Surrogate-model predictions

ML-predicted r²SCAN+rVV10 run on Pt3Si(110) grown on niobium(110) finished: W_sep = 4.79 J m⁻²